# Machine-learning estimates for real and hypothetical materials (not simulated directly)

According to ML-DFT (r2SCAN), the (001) ScAl<sub>2</sub>N<sub>3</sub> surface in P1 has a surface energy per unit area of 1.88 J m-2.

According to an ML model of the study of adsorption in HSE06+D4 (starting from r2SCAN's structures), the (111) TiIr<sub>7</sub> surface in Fm-3m has a HSE06+D4 adsorption energy of hydrogen of -0.88 eV.

At the ML model of the study of adsorption in HSE06 (starting from r2SCAN's structures) level, the (100) HfTa<sub>5</sub>C<sub>5</sub> surface in C2/m shows a HSE06 ΔE<sub>ads</sub>(H) of -0.73 eV.

At the ML-DFT (r2SCAN) level, amorphous Al<sub>2</sub>O<sub>3</sub>-doped MgO (14.9 mol% Al<sub>2</sub>O<sub>3</sub>) (remark: a learned potential made the glass) shows a static dielectric constant ε<sub>0</sub> of 9.6.

According to ML-DFT (r2SCAN), the (20-21) MnAs<sub>2</sub>O<sub>6</sub> surface in P-31m has a surface energy per unit area of 0.99 J m-2.

According to ML-r2SCAN+rVV10, I4/mmm Ca<sub>4</sub>Sb<sub>2</sub>O(001) with a P4/mmm TiAl(001) overlayer (remark: this method failed a lab check) has a work per unit area to separate the interface into two free surfaces of 1.62 J m-2.

At the ML-r2SCAN+rVV10 level, a-Al<sub>2</sub>O<sub>3</sub>-ZrO<sub>2</sub>-SiO<sub>2</sub> (28.2 mol% Al<sub>2</sub>O<sub>3</sub> and 24.4 mol% SiO<sub>2</sub>, balance ZrO<sub>2</sub>) (remark: a learned potential made the glass) shows a Young's modulus of elasticity of 124 GPa.

According to ML-DFT (r2SCAN), Ni<sub>3</sub>CuAl<sub>4</sub> in Im-3m has a shear elastic modulus of 80 GPa.

According to ML-DFT (r2SCAN), amorphous SiO<sub>2</sub>/HfO<sub>2</sub> with a mixed-oxide dipole layer (75% Pb, 25% Cs) (remark: a learned potential made the glass; this method failed a lab check; the HfO2 is largely crystalline) has a gate threshold voltage shift of -1.329 V.

According to ML-DFT (r2SCAN), NiIrCu<sub>2</sub> in C2/m has a ΔH<sub>f</sub> of 0.04 eV atom⁻¹.

At the ML-DFT (r2SCAN) level, LaScO<sub>3</sub> in P1 shows an estimated E<sub>g</sub> of 4.46 eV.

According to ML-r2SCAN+rVV10 with HSE06 band edges, P2<sub>1</sub>/c SrNb<sub>2</sub>O<sub>6</sub>(101) with a Fm-3m ZrN(100) overlayer (remark: this method failed a lab check) has an E<sub>c</sub> − E<sub>F</sub> at the interface of 0.24 eV.

At the ML-r2SCAN+rVV10 with HSE06 band edges level, Zn<sub>Pb</sub> in ordered Rb<sub>0.5</sub>K<sub>1.5</sub>ZnPb in Pm (remark: further charges may be stable) shows an E(1+/0) - E<sub>VBM</sub> of 0.14 eV.

At the ML-r2SCAN+rVV10 with HSE06 band edges level, Pnma LaYO<sub>3</sub>(100) on top of R-3m B(11-20) shows an E<sub>v</sub>(LaYO<sub>3</sub>) - E<sub>v</sub>(B) of -4.03 eV.

At the ML-DFT (r2SCAN) level, a-Hf<sub>50</sub>Mo<sub>23</sub>H<sub>18</sub>N<sub>9</sub> (2.528 g/cm3) (remark: a learned potential made the glass) shows a static dielectric constant ε<sub>0</sub> of 17.2.

According to ML-DFT (r2SCAN), Ho<sub>3</sub>MgZr<sub>4</sub>Bi<sub>5</sub>P<sub>2</sub> in P6<sub>3</sub>/mcm (remark: 4f levels left out) has an estimated E<sub>g</sub> of 0.00 eV.